Estimated by a model fitted to DFT

- F-43m BN(110) on I4/mmm Sr2ZnN2(110): ML-estimated r2SCAN+rVV10 work of separation W_sep 0.66 J m-2
- R-3c Ni3C(11-23) on an I4/mmm Dy2O2Te(102) substrate: ML-estimated r2SCAN+rVV10 (remark: this method failed a lab check: work of separation) work of separation W_sep 1.64 J m-2
- R-3c RhF3(01-12) on a Fm-3m Rb2PbCl6(100) substrate: ML-estimated r2SCAN+rVV10 work of separation W_sep 0.72 J m-2
- I41md NbAs(101) on a Cmcm CaTi2O4(001) substrate: ML-estimated r2SCAN+rVV10 work of separation W_sep 1.87 J m-2
- F-43m ScNiBi(110) on F-43m LiAlGe(110): ML-estimated r2SCAN+rVV10 work of separation W_sep 2.09 J m-2
- P-31c Ti3O(10-11) on P63/mmc AlTi4N3(0001): ML-estimated r2SCAN+rVV10 work of separation W_sep 3.84 J m-2
- P63/mmc Ti(10-10) on a P63/mmc SrIn2P2(0001) substrate: ML-estimated r2SCAN+rVV10 (remark: this method failed a lab check: work of separation) work of separation W_sep 2.9 J m-2
- Im-3m Li(110) on a C2/m ZnV2O6(10-1) substrate: ML-estimated r2SCAN+rVV10 (remark: this method failed a lab check: work of separation) work of separation W_sep 2.81 J m-2
- I4/mmm Mn2Au(110) on a Fm-3m PbF2(111) substrate: ML-estimated r2SCAN+rVV10 (remark: this method failed a lab check: work of separation) work of separation W_sep 0.87 J m-2
- Fm-3m Pb(100) on a R-3m Ba2NF(01-12) substrate: ML-estimated r2SCAN+rVV10 (remark: this method failed a lab check: work of separation) work of separation W_sep 0.57 J m-2
- I4/mmm Y2BiO2(103) on an I4/m Ti5Se4(100) substrate: ML-estimated r2SCAN+rVV10 work of separation W_sep 0.64 J m-2
- P63/mmc Tc(0001) on a Pm-3n Mo3Ga(110) substrate: ML-estimated r2SCAN+rVV10 work of separation W_sep 5.18 J m-2